ML-r2SCAN gives SrCuLa₂Ni in P4/mmm, tetragonal an ε2^inter(0.5 eV) of 60.
ML-r2SCAN predicts that RbTeO₂F in Pnma, orthorhombic has an ε0 − ε∞ of 5.2.
ML-r2SCAN gives NiCo₂ in Immm, orthorhombic a lattice vibrational free energy at 100 K of 36.9 meV/atom.
ML-r2SCAN gives Mg₆Ga₄IrPt in P4/mmm, tetragonal a solar absorptivity of the opaque material of 20.4 %.